Estimates for ideal, clean interfaces

formula	theory	remark	result
FeB(210) [Pnma]/SiS2(010) [Ibam] interface	estimated r2SCAN+rVV10	this method failed a lab check: work of separation	interface separation energy 0.5 J/m²
CoGa3(001) [P42/mnm]/TiC(100) [Fm-3m] interface	estimated r2SCAN+rVV10	-	interface separation energy 2.4 J/m²
Er(0001) [P63/mmc]/SrPd2(111) [Fd-3m] interface	estimated r2SCAN+rVV10	-	interface separation energy 2.5 J/m²
P63/mmc Pt2Si3(0001) on R-3m RbPrSe2(10-14)	estimated r2SCAN+rVV10	this method failed a lab check: work of separation	interface separation energy 0.9 J/m²
Fe3Al(100) [Fm-3m]/TiNiSn(100) [F-43m] interface	estimated r2SCAN+rVV10	this method failed a lab check: work of separation	interface separation energy 3.4 J/m²
Ba2ZnAs2(110) [Ibam]/BiO2(111) [C2/c] interface	estimated r2SCAN+rVV10	-	interface separation energy 1.7 J/m²
Zr9S2(001) [I41/amd]/V5Si3(100) [I4/mcm] interface	estimated r2SCAN+rVV10	-	interface separation energy 4.2 J/m²
Ru(10-10) [P63/mmc]/MoC(10-10) [P-6m2] interface	estimated r2SCAN+rVV10	-	interface separation energy 5.6 J/m²
Na(100) [Im-3m]/W2B(211) [I4/mcm] interface	estimated r2SCAN+rVV10	-	interface separation energy 1.4 J/m²
P-6m2 WC(11-20) on Pna21 CdP2(110)	estimated r2SCAN+rVV10	this method failed a lab check: work of separation	interface separation energy 2.2 J/m²
NaCl(100) [Fm-3m]/NaTmS2(10-14) [R-3m] interface	estimated r2SCAN+rVV10	-	interface separation energy 0.7 J/m²
Y3TaO7(010) [C2221]/CaWO4(001) [I41/a] interface	estimated r2SCAN+rVV10	-	interface separation energy 1.5 J/m²
F-43m CuI(110) on F-43m BN(110)	estimated r2SCAN+rVV10	-	interface separation energy 0.3 J/m²
I4/mcm Ta2B(211) on P-62m Pt2Ge(10-10)	estimated r2SCAN+rVV10	-	interface separation energy 4.4 J/m²
Co(0001) on LiYF4(112) (scheelite structure)	estimated r2SCAN+rVV10	this method failed a lab check: a work of adhesion's change between two substrates	work of interfacial separation per unit area 0.6 J/m²
NdB6(111) [Pm-3m]/B(10-11) [R-3m] interface	estimated r2SCAN+rVV10	this method failed a lab check: work of separation	interface separation energy 2.4 J/m²